These calculated values have been blurred a little, so none is exact.

Within approximate r2SCAN (VASP, relaxed), the segregation energy with respect to a bulk site for As substituting for Si in plane 4 (site 1, 4 Si neighbors) at the a-Ti0.50Si0.50/Si interface, wide sample 5 comes to -0.54 eV.
For P for Si in the film (site 6, with 9 Ti as neighbours) at a contact of amorphous Ti0.62(Si,Ge)0.38 on Si0.5Ge0.5, sample 1, the approximate HSE06 + spin-orbit coupling segregation energy with respect to a bulk site is about -1.56 eV.
Method: approximate r2SCAN (Ansatz, on VASP's structure); property: segregation energy with respect to a bulk site; structure: Se-doped a-Ti0.50Si0.50/Si contact sample 11 (dopant on Si site 3, layer 2, coordination: 3 Ti + 3 Si); value: -1.88 eV.
The segregation energy with respect to a bulk site that approximate r2SCAN (VASP, relaxed, k points: 4, spin orbit: False) assigns to interstitial Sn in the amorphous film of an a-Ti0.50Si0.50/Si contact (site 1, 4 Ti and 5 Si neighbors, sample 23) is -0.37 eV.
Result for P-doped a-Ti0.50Si0.50/Si contact sample 11 (dopant on Si site 1, layer 2, coordination: 1 Ti + 4 Si), approximate r2SCAN (VASP, relaxed) level, segregation energy with respect to a bulk site: -0.48 eV.
Property: segregation energy with respect to a bulk site; system: silicon contacted by amorphous Ti0.33Si0.67 (sample 2) with S in place of Si at site 1 of plane 2 (4 neighboring Si atoms); approximate HSE06 + spin-orbit coupling value: -1.97 eV.
In approximate HSE06 (VASP, unrelaxed, spin: True), the segregation energy with respect to a bulk site associated with Ga_Si at the a-Ti0.50(Si,Ge)0.50/Si0.5Ge0.5 interface (wide sample 6, layer 2, site 3, nearest neighbors: 2 Ge, 2 Si) is -0.29 eV.
With approximate HSE06 + spin-orbit coupling, the segregation energy with respect to a bulk site for substitutional C on Si site 1 (2 Ge and 2 Si neighbors) in layer 2 of the a-Ti0.62(Si,Ge)0.38/Si0.5Ge0.5 interface (sample 1) is -0.4 eV.
For Ga substituting for Ge in the amorphous layer at the Ti0.50(Si,Ge)0.50/Si0.5Ge0.5 interface (site 11, coordinated by 5 Ti, 2 Ge and 1 Si, sample 11), the segregation energy with respect to a bulk site expected from approximate r2SCAN (VASP, relaxed, force limit: 0.01) is -0.51 eV.
If you need the segregation energy with respect to a bulk site for substitutional As on Si site 1 (2 Ge and 2 Si neighbors) in layer 4 of the a-Ti0.62(Si,Ge)0.38/Si0.5Ge0.5 interface (sample 1), approximate r2SCAN (Ansatz, unrelaxed) gives about -0.1 eV.
When a-Ti0.50(Si,Ge)0.50/Si0.5Ge0.5 interface model 4 with Al_Ge in plane 5 (site 3, first shell of 1 Ge and 3 Si) is treated with approximate HSE06 + spin-orbit coupling, the segregation energy with respect to a bulk site is about -0.5 eV.
With the approximate HSE06 + spin-orbit coupling functional, the segregation energy with respect to a bulk site for C substituting for Ge in an amorphous Ti0.50(Si,Ge)0.50 contact film on Si0.5Ge0.5 (sample 10, site 11, 6 Ti and 2 Si neighbors) works out to -0.4 eV.
Question: For Sn for Si in the film (site 22, with 8 Ti and 2 Si as neighbours) at a contact of amorphous Ti0.50Si0.50 on Si, wide sample 4, what is the segregation energy with respect to a bulk site in approximate HSE06 + spin-orbit coupling? Answer: about 0.58 eV.
Next is B for Ge in the film (site 1, with 5 Ti and 1 Ge as neighbours) at a contact of amorphous Ti0.50(Si,Ge)0.50 on Si0.5Ge0.5, sample 13, where approximate r2SCAN (VASP, relaxed, k points: 4) puts the segregation energy with respect to a bulk site at about 0.18 eV.
For substitutional P on Si site 1 (2 Ge and 2 Si neighbors) in layer 1 of the a-Ti0.33(Si,Ge)0.67/Si0.5Ge0.5 interface (sample 2), approximate r2SCAN (Ansatz, unrelaxed, k points: 2) gives the segregation energy with respect to a bulk site as about -0.8 eV.
Density functional theory with approximate HSE06 (VASP, unrelaxed) puts the segregation energy with respect to a bulk site for substitutional P on Si site 2 (2 Ge and 2 Si neighbors) in layer 3 of the a-Ti0.50(Si,Ge)0.50/Si0.5Ge0.5 interface (sample 12) at about -0.49 eV.
For As-doped a-Ti0.50Si0.50/Si contact sample 11 (dopant on Si site 1, layer 1, coordination: 3 Ti + 3 Si), the approximate r2SCAN (VASP, relaxed) segregation energy with respect to a bulk site is about -1.14 eV.
The segregation energy with respect to a bulk site for As for Si in plane 3 (site 2, with 2 Ge and 2 Si as neighbours) at a contact of amorphous Ti0.50(Si,Ge)0.50 on Si0.5Ge0.5, sample 12, according to approximate HSE06 (VASP, unrelaxed), is about -0.71 eV.
